Estimated by a model fitted to DFT

ML-predicted r2SCAN predicts that vacancy-assisted diffusion of substitutional sulfur on carbon sites in diamond-cubic carbon (1+ charge state) has a migration barrier of 7.92 eV. ML-predicted r2SCAN predicts that N_i diffusion in tetragonal strontium titanate (5+ charge state) has a migration barrier of 1.73 eV. ML-predicted HSE06 gives Mo_i diffusion in bixbyite scandium oxide (6+ charge state) a migration barrier of 2.54 eV. ML-estimated HSE06 predicts that B_i diffusion in tetragonal zirconia (1- charge state) has a migration barrier of 1.55 eV. ML-predicted r2SCAN gives Au_i diffusion in diamond-cubic germanium (1+ charge state) a migration barrier of 0.2 eV. estimated r2SCAN gives vanadium migration by the vacancy mechanism in TiN in Fm-3m (rock-salt, on N's site, paired with a vacancy of N) a migration barrier of 3.67 eV. ML-r2SCAN predicts that Mo migration by the interstitial mechanism in SnO2 in P42/mnm (rutile, charge +1) has a migration barrier of 0.96 eV. ML-r2SCAN gives W_i diffusion in polar orthorhombic hafnium oxide (neutral charge state) a migration barrier of 2.36 eV.